Estimates, from a fitted model

Table. ML-estimated dielectric constant.
La2GeSeO4 is 17.0
Tl3AsO4 is 14.6
Sc3S2NO is 17.9
Mg4NdAl0.45B2.55O10 is 9.9
Ba4YB3O10 is 11.7
Rb0.9Cs0.1IO4 is 5.8
GdHfTaO6 is 25.6
Sn3WS6 is 32.3